According to ML-r²SCAN+rVV10, IrTe2/1L-ZrNCl has a unrelaxed work of separation of 0.22 J/m².
According to ML-r²SCAN+rVV10, TiS2/1L-BiOCl has a unrelaxed work of separation of 0.22 J/m².
According to ML-r²SCAN+rVV10, NiTe2/1L-WS2 has a unrelaxed work of separation of 0.29 J/m².
At the ML-r²SCAN+rVV10 level, monolayer GaTe on PdTe2 shows a unrelaxed work of separation of 0.26 J/m².
According to ML-r²SCAN+rVV10, monolayer GeSe on Os(0001) has a unrelaxed work of separation of 2.48 J/m².
According to ML-r²SCAN+rVV10, Ag (111)/1L-GaTe has a unrelaxed work of separation of 0.62 J/m².
According to ML-r²SCAN+rVV10, Os (10-10)/1L-PtTe2 has a unrelaxed work of separation of 2.29 J/m².
According to ML-r²SCAN+rVV10, Pd (100)/1L-α-In2Se3 (tetrahedral In down) has a unrelaxed work of separation of 1.85 J/m².
According to ML-r²SCAN+rVV10, Sn (100)/1L-arsenene has a unrelaxed work of separation of 0.40 J/m².
At the ML-r²SCAN+rVV10 level, Pd (100)/1L-SnO shows a unrelaxed work of separation of 2.52 J/m².
According to ML-r²SCAN+rVV10, monolayer InSe on V(110) has a unrelaxed work of separation of 4.69 J/m².
At the ML-r²SCAN+rVV10 level, Cu3Au (111)/1L-antimonene shows a unrelaxed work of separation of 1.13 J/m².
According to ML-r²SCAN+rVV10, Al (100)/1L-PdSe2 has a unrelaxed work of separation of 3.68 J/m².
At the ML-r²SCAN+rVV10 level, ZrN (100)/1L-WSi2N4 shows a unrelaxed work of separation of 0.61 J/m².
According to ML-r²SCAN+rVV10, Sn (101)/1L-SnSe has a unrelaxed work of separation of 0.54 J/m².
According to ML-r²SCAN+rVV10, Ti (10-11)/1L-MoSe2 has a unrelaxed work of separation of 2.52 J/m².
At the ML-r²SCAN+rVV10 level, Zn (10-10)/1L-InSe shows a unrelaxed work of separation of 0.33 J/m².
According to ML-r²SCAN+rVV10, PdBi2/1L-arsenene has a unrelaxed work of separation of 0.32 J/m².
According to ML-r²SCAN+rVV10, Ir (110)/1L-PbI2 has a unrelaxed work of separation of 1.34 J/m².
At the ML-r²SCAN+rVV10 level, monolayer antimonene on Ru(10-10) shows a unrelaxed work of separation of 3.65 J/m².
According to ML-r²SCAN+rVV10, PdTe2/1L-WSSe (Se side down) has a unrelaxed work of separation of 0.29 J/m².
At the ML-r²SCAN+rVV10 level, ZrSiSe/1L-SnSe2 shows a unrelaxed work of separation of 0.25 J/m².
At the ML-r²SCAN+rVV10 level, monolayer MoSe2 on IrO2(110) shows a unrelaxed work of separation of 0.51 J/m².
According to ML-r²SCAN+rVV10, Td-MoTe2/1L-WS2 has a unrelaxed work of separation of 0.26 J/m².